Every entry in this file is a machine-learned estimate of what the listed functional would return, not a calculated or measured result. Some random noise has been added.

[ML-estimated HSE06] The binding energy (separated minus paired, all defects neutral) for a complex of substitutional Mo on the B site and Au at an interstitial site at nearest-neighbour separation in BN (P63/mmc) is about 1.5 eV.
Entry for an overlayer of Bi(0001) on Al-ended Nb2AlC(0001) (211 MAX structure) with 2.29 ML of Cl at the buried interface (remark: not checked against measurements): ML-estimated r2SCAN work of separation after relaxation = about 0.3 J/m².
In the case of a layer of Ru(0001) on a substrate of matlockite-type BiOCl(001) with 7.9 Mg atoms per square nanometre sandwiched between them (remark: this method failed a lab check: a work of adhesion's change between two substrates), the work of separation (relaxed separated slabs minus the joined interface, per unit area, with the impurity on its preferred side) from ML-estimated r2SCAN+rVV10 is about 0.8 J/m².
The entry for In at a site normally held by Ge at the junction of LaSi2 and Ge(001) (remark: an idealized interface) records the ML-estimated r2SCAN energy of segregation (dopant at the optimal interface site minus dopant in the semiconductor) as -1.15 eV.
Modelling Mn occupying one Mo site and an extra Na atom on the monolayer side by side in monolayer MoSe2 with ML-estimated HSE06, one finds that the neutral complex binding energy is 1.4 eV.
We report the ML-estimated r2SCAN interfacial dopant segregation energy for Mo at an interstitial site at the Cu (fcc)/Si(111) interface (remark: an idealized interface) as -1.0 eV.
In the case of the first-neighbour pair formed by the B_i defect and Te on the As sublattice in InGaAs2, the association energy (energy released on pairing, with all species neutral) from ML-estimated HSE06 is about 0.18 eV.
The ML-estimated r2SCAN prediction for the separation energy per unit area (after relaxation, impurity kept on the side that minimizes the energy) of a layer of Ag(001) on a substrate of baddeleyite-type ZrO2(-111) with an amount of Si equivalent to 0.20 ML sandwiched between them (remark: not checked against measurements) is 0.55 J/m2.
The ML-estimated r2SCAN+rVV10 data give the work of separation (relaxed, with the impurity staying on whichever surface gives the lower energy) for the Ag(111)/VSi2(11-21) (C40 structure) boundary decorated with 1.9e14 H atoms per square centimetre (remark: this method has passed no lab check, and failed one on pairs that react) as 2.12 J/m².
For substitutional As on the Si site at the interface of RuO2 on Si(001) (remark: an idealized interface), ML-estimated r2SCAN gives the interface segregation energy (lowest-energy interface site minus semiconductor bulk site) as about -1.1 eV.
Based on ML-estimated HSE06, the stepwise interstitial binding energy for Na at an interstitial site attached to a vacant site bordered by one Se in substitutional positions in silicon (remark: all defects neutral) is estimated at 2.3 eV.
In ML-estimated r2SCAN, the relaxed adhesion energy (work per area to split the interface, minimized over which surface keeps the impurity) associated with a film of RuAl(110) on orthorhombic perovskite-type SrHfO3(001) with Cl impurities at 7.4e14 cm⁻² at the interface (remark: not checked against measurements) is 0.25 J/m².
Modelling a complex of substitutional Au on the Al site and the P_As substitutional defect at nearest-neighbour separation in zinc-blende AlAs with ML-estimated HSE06, one finds that the binding energy (separated minus paired, all defects neutral) is 0.38 eV.
